Estimates for ideal, clean interfaces

According to ML-estimated r2SCAN+rVV10, hexagonal Zr (10-10) on a trigonal Ti6O (10-10) substrate has an ideal work of separation (W_sep) of 4.07 J/m².
According to ML-estimated r2SCAN+rVV10, cubic ZnAl2O4 (110) on a cubic GeTe (110) substrate has an ideal work of separation (W_sep) of 0.97 J/m².